Estimates from a network trained on simulations for known or invented materials.

ML-HSE06 run on V2PdCa2O8 in P-1 finished: estimated lowest direct energy gap with spin–orbit effects = 3.2 eV